Machine-learning estimates for materials that may not exist (not simulated directly):

Calculations on rhombohedral LaRh2Sn [No. 166] with ML-r²SCAN yield an ε2^inter(2 eV) of 18.
Calculations on orthorhombic Ga4PtSm [No. 63] with ML-r²SCAN yield a R_min at the reflectivity dip of 58 %.